Task: estimate the ML-r2SCAN+rVV10 with HSE06 band edges result for 1L PtTe₂/VS₂ (remark: this method failed a lab check).
Answer: electron barrier 0.91 eV